Machine-learning estimates, not calculations

| formula | theory | remark | result |
|---|---|---|---|
| Pd₂Si(0001)/TmIn₃(111) | ML-r²SCAN+rVV10 | - | interface separation energy 2.59 J m⁻² |
| Cmcm TaB(010) on P42/mnm IrO2(101) | ML-r²SCAN+rVV10 | - | interface separation energy 5.56 J m⁻² |
| Mg(10-10)/Cu₂HgSiSe₄(110) | ML-r²SCAN+rVV10 | this method failed a lab check: work of separation | interface separation energy 0.98 J m⁻² |
| Pa-3 CoS2(100) on Pnma CaZrO3(100) | ML-r²SCAN+rVV10 | this method failed a lab check: work of separation | interface separation energy 0.77 J m⁻² |
| HfC(100)/CaCd₂As₂(10-11) | ML-r²SCAN+rVV10 | this method failed a lab check: work of separation | interface separation energy 0.8 J m⁻² |
| B-terminated MoB₂(0001)/Pt(111) interface | ML-r²SCAN+rVV10 | this method has passed no lab check, and failed one on pairs that react | work of interfacial separation per unit area 3.52 J m⁻² |
| NbIr₃(110)/SrSnO₃(010) | ML-r²SCAN+rVV10 | this method failed a lab check: work of separation | interface separation energy 3.03 J m⁻² |
| Pm-3m VTc(110) on Cmcm ScSi(001) | ML-r²SCAN+rVV10 | - | interface separation energy 3.6 J m⁻² |
| Co₂FeSi(110)/cubic CdS(110) | ML-r²SCAN+rVV10 | this method failed a lab check: work of separation | interface separation energy 1.7 J m⁻² |
| Si(111)/Bi₂Te₃(0001) | ML-r²SCAN+rVV10 | - | interface separation energy 1.02 J m⁻² |
| Na(100)/Nb(111) | ML-r²SCAN+rVV10 | - | interface separation energy 1.26 J m⁻² |
| Pb-terminated PbTiO₃(100)/Li(110) interface | ML-r²SCAN+rVV10 | this method failed a lab check: a work of adhesion's change between two substrates | work of interfacial separation per unit area 1 J m⁻² |